Predictions of a model fitted to DFT for known or invented materials (not first-principles results):

ML-r2SCAN run on triclinic calcium tin oxide (CaSnO3) in P1, #1, (110) slab finished: surface energy per unit area = 1.30 J m⁻²
ML-r2SCAN run on trigonal strontium gallium selenide (Sr3GaSe2) in P321, #150, (10-12) slab finished: surface energy per unit area = 0.50 J m⁻²